Properties predicted by machine learning

When a nitrogen substitutional on sulfur in PtS2 (space group R-3m) is calculated with ML-r2SCAN+rVV10 with HSE06 band edges (remark: further charges may be stable), the (+/0) CTL below the CBM is 1.80 eV.

When Li2SrMg2Si2 (space group R-3m) is calculated with ML-r2SCAN, the R(633 nm) is 45.4 %.

When Na(NH3)Cl (space group Cmc21) is calculated with ML-r2SCAN with spin–orbit coupling, the r2SCAN gap with SOC is 5.13 eV.

When Cs3RbCd2Te2S2 (space group P-1) is calculated with ML-r2SCAN+rVV10, the heat of formation with spin-orbit effects included is -1.13 eV/atom.